formula  space group  system  theory  remark  result
tetragonal niobium gold indium antimonide Nb2Au2InSb  I-42d  vacant Sb site  ML-r2SCAN with HSE06 band edges  further charges may be stable  transition level above valence band (+1/0) 0.42 eV
orthorhombic Er-Ni-Cu compound Er3Ni3Cu  Cmcm  -  ML-r²SCAN  -  energy of formation -0.42 eV per atom
triclinic dysprosium magnesium selenide Dy2MgSe4  P-1  (011)-oriented surface  ML-r²SCAN  4f levels left out  ionization potential 5.92 eV
cubic ZnS (zinc(II) sulfide)  F-43m  S vacancy hopping, ion charge: -2, path: the easiest  ML-r2SCAN on a learned potential's paths  -  migration barrier 1.80 eV
Si6O2F4  P21/c  (010) surface  ML-r2SCAN+rVV10  -  surface energy 0.30 J/m²
amorphous Ga0.68Si0.32O1.66  -  -  ML-r2SCAN+rVV10  a learned potential made the glass  density 4.04 g/cm³
amorphous Al70As24La6 oxynitride with 10% N  -  -  ML-r²SCAN  a learned potential made the glass  formation energy -2.73 eV/atom
amorphous Hf0.79Mg0.14Zr0.07O1.86  -  -  ML-r2SCAN+rVV10  a learned potential made the glass  Young's modulus 148 GPa
trigonal thorium titanium vanadium nitride Th7Ti14V3N23  P-3m1  neutral vacant N site, N-rich regime  ML-r²SCAN  -  defect formation energy 2.36 eV
monoclinic indium tantalum oxide In11Ta5O28  Pm  -  ML-r²SCAN  -  hole mass 6.5 m_e
orthorhombic yttrium aluminum tungsten oxide Y7AlW8O32  Fmm2  -  ML-r2SCAN+U  -  hole mass 6.6 m_e
junction between Ge0.9375Sn0.0625 and Zn0.5625Mg0.4375S, strained to InP (110)  -  -  ML-HSE06 + SOC  this method failed a lab check  electron barrier from the first layer into the second 0.52 eV